Surrogate-model predictions

Task: estimate the estimated HSE result for a Ge–Ag defect pair (GeAl–AgAl) in AlN (remark: shallow levels aren't counted).
Answer: (-/0) thermodynamic transition level above the valence band edge 1.78 eV

Q: What does ML-predicted HSE give for a Ti–Se defect pair (TiGa–SeAs) in GaAs (remark: shallow levels aren't counted)?
A: The (+/2+) thermodynamic transition level above the valence band edge is 0.15 eV.

Task: estimate the ML-estimated HSE result for a Mn–Lu defect pair (Mnᵢ–Lu_Zr) in monoclinic ordered Hf₀.₅Zr₀.₅O₂ (Pc) (ordered alloy) (remark: shallow levels aren't counted).
Answer: (4+/5+) thermodynamic transition level above the valence band edge 0.32 eV

Q: What does surrogate HSE give for S on N's site next to a vacancy of Ga in wurtzite GaN (P63mc) (remark: shallow levels aren't counted)?
A: The (-/0) thermodynamic transition level above the valence band edge is 1.5 eV.

Task: estimate the ML-estimated HSE result for Ta on Zr's site next to Ti on Zr's site in monoclinic ZrO2 (P21/c) (remark: shallow levels aren't counted).
Answer: (-/0) thermodynamic transition level above the valence band edge 4.75 eV

Q: What does surrogate HSE give for a Ti–Sn defect pair (TiHf–SnHf) in orthorhombic HfO₂ (Pca2₁) (remark: shallow levels aren't counted)?
A: The (3-/-) thermodynamic transition level above the valence band edge is 4.73 eV.

Q: What does ML-estimated HSE give for a S–S defect pair (SC–SC) in 4H-SiC (P6₃mc) (remark: shallow levels aren't counted)?
A: The (+/2+) thermodynamic transition level above the valence band edge is 2.72 eV.

Q: What does ML-predicted HSE give for a H–Ti defect pair (Hᵢ–Ti_Ge) in alpha-quartz GeO₂ (remark: shallow levels aren't counted)?
A: The (-/+) thermodynamic transition level above the valence band edge is 4.57 eV.

Q: What does ML-HSE give for a Se–Al defect pair (SeO–AlSi) in α-quartz SiO₂ (remark: shallow levels aren't counted)?
A: The (+/2+) thermodynamic transition level above the valence band edge is 0.96 eV.

Task: estimate the ML-predicted HSE result for a Na–C defect pair (Naᵢ–C_O) in ZnO (remark: shallow levels aren't counted).
Answer: (0/+) thermodynamic transition level above the valence band edge 1.45 eV

Q: What does ML-estimated HSE give for a Fe–vacancy defect pair (Feᵢ–V_Zn) in monoclinic ZnGaInO₄ (P2/m) (ordered alloy) (remark: shallow levels aren't counted)?
A: The (2+/3+) thermodynamic transition level above the valence band edge is 0.02 eV.

Task: estimate the ML-predicted HSE result for a Sr–C defect pair (SrIn–CO) in c-In₂O₃ (remark: shallow levels aren't counted).
Answer: (+/3+) thermodynamic transition level above the valence band edge 2.56 eV

Task: estimate the surrogate HSE result for a Ca–Be defect pair (CaAl–BeAl) in α-Al₂O₃ (R3̄c) (remark: shallow levels aren't counted).
Answer: (2-/-) thermodynamic transition level above the valence band edge 2.12 eV

Q: What does ML-HSE give for an O–Al defect pair (OS–AlMo) in molybdenite (MoS₂) (P6₃/mmc) (remark: shallow levels aren't counted)?
A: The (2-/-) thermodynamic transition level above the valence band edge is 0.6 eV.

Task: estimate the ML-estimated HSE result for a Mg–Be defect pair (MgY–BeY) in C-type Y₂O₃ (remark: shallow levels aren't counted).
Answer: (-/0) thermodynamic transition level above the valence band edge 1.57 eV

Q: What does ML-predicted HSE give for a Cl–Mo defect pair (Clᵢ–Mo_Ga) in β-Ga₂O₃ (C2/m) (remark: shallow levels aren't counted)?
A: The (-/0) thermodynamic transition level above the valence band edge is 3.77 eV.